Surrogate-model predictions

Task: estimate the ML-predicted r2SCAN+rVV10 result for Fd-3m C(100) on P21/m TiS3(001).
Answer: work of separation 1 J/m²

Task: estimate the ML-predicted r2SCAN+rVV10 result for tetragonal Sn(101) grown on hexagonal Nd2O3(0001) (remark: this method failed a lab check: work of separation).
Answer: work of separation 0.6 J/m²

Q: What does ML-predicted r2SCAN+rVV10 give for cubic LaSn3(111) grown on AuCu3-type TmIn3(111)?
A: The work of separation is 1.7 J/m².

Task: estimate the ML-predicted r2SCAN+rVV10 result for F-43m BeTe(110) on I-42d AgInS2(110).
Answer: work of separation 1.3 J/m²